amorphous Si–Zr–Sr–Al–O–N (13.8 at.% Si, 12.2 at.% Zr, 11.7 at.% Sr, 4.2 at.% Al, 34.3 at.% O and 23.8 at.% N) was studied in ML-r²SCAN with HSE06's shift (remark: a learned potential made the glass; this method failed a lab check), where its estimated Tauc bandgap E<sub>g</sub> equals 3.8 eV.
Within ML-r²SCAN with HSE06's shift, amorphous W60Se40 (remark: a learned potential made the glass; this method failed a lab check) is found to have an estimated Tauc bandgap E<sub>g</sub> of 2.2 eV.
Within ML-r²SCAN with HSE06's shift, amorphous As41S53Se6 (remark: a learned potential made the glass; this method failed a lab check) is found to have an estimated Tauc bandgap E<sub>g</sub> of 2.0 eV.
Within ML-r²SCAN with HSE06's shift, amorphous SiTeSe (atomic ratio Si:Te:Se = 31:12:57) (remark: a learned potential made the glass; this method failed a lab check) is found to have an estimated Tauc bandgap E<sub>g</sub> of 2.0 eV.
Within ML-r²SCAN with HSE06's shift, amorphous La–Ti–Hf–O (19.8 at.% La, 14.7 at.% Ti, 2.2 at.% Hf and 63.4 at.% O) (remark: a learned potential made the glass; this method failed a lab check) is found to have an estimated Tauc bandgap E<sub>g</sub> of 4.6 eV.
Within ML-r²SCAN with HSE06's shift, amorphous La–Ta–Zr–O (18.7 at.% La, 14.3 at.% Ta, 1 at.% Zr and 65.9 at.% O) (remark: a learned potential made the glass; this method failed a lab check) is found to have an estimated Tauc bandgap E<sub>g</sub> of 5.1 eV.
amorphous La52Nb36Y12 oxide was studied in ML-r²SCAN with HSE06's shift (remark: a learned potential made the glass; this method failed a lab check), where its estimated Tauc bandgap E<sub>g</sub> equals 4.7 eV.
amorphous NbGeS (atomic ratio Nb:Ge:S = 41:30:29) was studied in ML-r²SCAN with HSE06's shift (remark: a learned potential made the glass; this method failed a lab check), where its estimated Tauc bandgap E<sub>g</sub> equals 2.2 eV.